Estimated by a model fitted to DFT

## 4H-SiC [P63mc], C on Si's site next to Se on Si's site
ML-estimated HSE06 results
pairing energy for C_Si^0 + Se_Si^+ -> (C_Si–Se_Si)^+ (> 0 is attractive): 0.45 eV

## monoclinic HfO2 [P21/c], Nb on Hf's site next to Nb on Hf's site
surrogate HSE06 results
pairing energy for Nb_Hf^+ + Nb_Hf^+ -> (Nb_Hf–Nb_Hf)^2+ (> 0 is attractive): -0.13 eV